At the ML-r2SCAN+U shifted to the HSE06 gap level, rhombohedral Na$_{4}$Sc$_{3}$MoO$_{8}$ (sodium scandium molybdenum oxide) (R-3m) shows a direct-transition absorption coefficient α(589 nm) of 0.0 per μm.